Surrogate-model predictions for materials that may not exist (not simulated directly)

With ML-DFT-r2SCAN, we obtain for Ti2O(PO4)2 (C2/m) a hole mass of 4.1 m_e.
With ML-DFT-r2SCAN, we obtain for Li4PbGeO6 (C2) a hole mass of 2.62 m_e.
With ML-r2SCAN+rVV10, we obtain for Cs3LaY2Co3Se9 (R32) a hole mass of 3.4 m_e.
With ML-DFT-r2SCAN, we obtain for Na6CuH8 (P1) a hole mass of 5.2 m_e.
Calculations on K2LiBr4·2H2O (P42/mnm) with ML-DFT-r2SCAN yield a hole mass of 3.3 m_e.
With ML-r2SCAN+rVV10, without spin-orbit coupling, averaged at 300 K, over all directions, we obtain for BeSe (P4_2/mcm) an average hole effective mass of 0.63 m_e.
Calculations on Sn2(AsO4)Cl (Ama2) with ML-DFT-r2SCAN yield a hole mass of 1.00 m_e.
With ML-DFT-r2SCAN, we obtain for Zr6Fe12P2Se9O26 (Fmm2) a hole mass of 2.63 m_e.